Surrogate-model predictions

Formula, Space group, Case, Method, "Complex binding energy, As_P(0) + Ga_P(-1) → As_P–Ga_P(-1) [eV]"
zinc-blende InP, F-43m, substitutional Ga on the P sublattice beside As replacing a P atom, ML-HSE06, 0.12